Machine-learning estimates for possibly hypothetical materials (not first-principles results):

With ML-r2SCAN0, we obtain for SnCr$_4$Se$_4$ (Pa$\bar{3}$, cubic) a static permittivity of 16.1.
Calculations on AgBa$_2$AsTe (C2, monoclinic) with ML-r2SCAN and r2SCAN+rVV10 yield a static permittivity of 16.6.